ML-r2SCAN gives MnAlFeAg16Ir3 (F-43m) a plasma frequency of 3.70 eV.
ML-r2SCAN gives SiAu4In (C2/m) a plasma frequency of 5.72 eV.